A fitted model's guesses for materials that may not exist (not simulated directly).

ML-r²SCAN gives ZnSr$_3$K$_3$ (#44) a reflection dip wavelength λ$_{dip}$ of 460 nm. ML-r²SCAN predicts that GaRh$_9$Ta$_2$ (#123) has a reflection dip wavelength λ$_{dip}$ of 597 nm.